Machine-learning estimates, not calculations

The Liᵢ–Hᵢ center in monoclinic gallium oxide was studied in ML-estimated HSE06 (remark: shallow levels aren't counted), where its transition level ε(2+/0) measured from the VBM equals 4.06 eV.
The Feᵢ–Ge_Y center in cubic yttrium oxide (Ia3̄) was studied in ML-estimated HSE06, where its binding energy (positive = bound) for (Ge_Y–Feᵢ)′′ from Ge_Y′′ + Feᵢ× equals 1.03 eV.